Surrogate-model predictions

[ML-predicted r2SCAN+rVV10] C2/m TaSb2(001) covered by Fd-3m LaNi2(110): work of separation (WoS) = 2.92 J m-2
[ML-predicted r2SCAN+rVV10] Pnnm CrB4(101) covered by I4_1/amd YSi2(001): work of separation (WoS) = 2.34 J m-2
[ML-predicted r2SCAN+rVV10] Pm-3m CoAl(110) covered by P6_3/mmc Sr(0001): work of separation (WoS) = 2.1 J m-2
[ML-predicted r2SCAN+rVV10] Pa-3 PtP2(100) covered by Cmcm ZrSi2(010) (remark: this method failed a lab check: work of separation): work of separation (WoS) = 3.29 J m-2
[ML-predicted r2SCAN+rVV10] P4/mmm TiAlN2(001) [rock salt (100)] covered by Immm V3B4(001): work of separation (WoS) = 6.5 J m-2
[ML-predicted r2SCAN+rVV10] I4/mmm Dy2O2Te(103) covered by R-3m RbLaSe2(0001): work of separation (WoS) = 0.26 J m-2
[ML-predicted r2SCAN+rVV10] P-3m1 MgO2H2(0001) covered by R-3 ScCl3(0001): work of separation (WoS) = 0.21 J m-2
[ML-predicted r2SCAN+rVV10] Fddd Sc2Se3(001) covered by Pm-3m TiRe(110) (remark: this method failed a lab check: work of separation): work of separation (WoS) = 2.03 J m-2
[ML-predicted r2SCAN+rVV10] R3m NiS(11-20) on C2/m Pt3Si(11-1): work of separation (WoS) = 1.79 J m-2
[ML-predicted r2SCAN+rVV10] P2_13 ZrOS(100) covered by F-43m SiGe(110): work of separation (WoS) = 1.6 J m-2
[ML-predicted r2SCAN+rVV10] Pnma BiF3(010) covered by I4/mmm MoSi2(001) (remark: this method failed a lab check: work of separation): work of separation (WoS) = 1.24 J m-2
[ML-predicted r2SCAN+rVV10] Fm-3m ScSb(100) covered by Pm-3m YZn(110): work of separation (WoS) = 1.66 J m-2
[ML-predicted r2SCAN+rVV10] Fm-3m Cu(110) on I4/mmm Hf3Te2(001): work of separation (WoS) = 1.06 J m-2
[ML-predicted r2SCAN+rVV10] P63/m Nb3Se4(11-20) on Pm-3m LaPb3(111): work of separation (WoS) = 0.87 J m-2
[ML-predicted r2SCAN+rVV10] P-3m1 Rb2PtC2(10-10) covered by Pm-3m ZrRu(100) (remark: this method failed a lab check: work of separation): work of separation (WoS) = 0.59 J m-2
[ML-predicted r2SCAN+rVV10] zircon-structured YVO4(110) covered by CoAl(110) (remark: this method failed a lab check: a work of adhesion's change between two substrates): interfacial cleavage energy = 1.17 J m-2
[ML-predicted r2SCAN+rVV10] Fm-3m TaC(100) covered by P4/mmm NbRu(110): work of separation (WoS) = 3.6 J m-2
[ML-predicted r2SCAN+rVV10] I-42m Cu2CdGeTe4(110) covered by I-42m Cu2ZnSiTe4(110): work of separation (WoS) = 1.22 J m-2
[ML-predicted r2SCAN+rVV10] P4_132 Mo3Al2C(110) covered by P6/mmm YB2(10-11): work of separation (WoS) = 3.92 J m-2
[ML-predicted r2SCAN+rVV10] wurtzite-structured AlN(11−20) covered by Pd(111) (remark: this method failed its lab check): interfacial cleavage energy = 2.35 J m-2
[ML-predicted r2SCAN+rVV10] R-3m LiPb(01-12) covered by Fm-3m Cu(111): work of separation (WoS) = 1.78 J m-2
[ML-predicted r2SCAN+rVV10] P4/mmm Ba2Nb5O9(001) on C2/c Ba2ZnO3(001) (remark: this method failed a lab check: work of separation): work of separation (WoS) = 1.47 J m-2
[ML-predicted r2SCAN+rVV10] P-3m1 CaCd2As2(0001) covered by F-43m GaP(111)B: work of separation (WoS) = 1.2 J m-2
[ML-predicted r2SCAN+rVV10] P6_3mc ZnO(10-10) covered by I4/mmm La2BiO2(101) (remark: this method failed a lab check: work of separation): work of separation (WoS) = 1.21 J m-2
[ML-predicted r2SCAN+rVV10] P6_3mc AlN(10-10) covered by I4_1/a BaAu2O4(100): work of separation (WoS) = 2.9 J m-2
[ML-predicted r2SCAN+rVV10] Fd-3m Y2Ti2O7(100) covered by R-3c TeO3(01-12): work of separation (WoS) = 2.25 J m-2
[ML-predicted r2SCAN+rVV10] P-3m1 La2O3(0001) covered by P6_3/mmc Tl(10-11) (remark: this method failed a lab check: work of separation): work of separation (WoS) = 0.46 J m-2
[ML-predicted r2SCAN+rVV10] Hf(0001) on C-ended Ti3AlC(001) (antiperovskite structure) (remark: this method has passed no lab check, and failed one on pairs that react): interfacial cleavage energy = 3.73 J m-2
[ML-predicted r2SCAN+rVV10] Fm-3m Rh(110) covered by Pnnm Pd2B(101): work of separation (WoS) = 4.12 J m-2
[ML-predicted r2SCAN+rVV10] P6/mmm MgB2(10-11) covered by I4_1md TaAs(103): work of separation (WoS) = 1.82 J m-2
[ML-predicted r2SCAN+rVV10] P4/nmm LaOCl(001) covered by I4/mmm SnF4(001): work of separation (WoS) = 0.53 J m-2
[ML-predicted r2SCAN+rVV10] R-3m PdCoO2(0001) on P63/mcm Nb5N6(10-10): work of separation (WoS) = 4.61 J m-2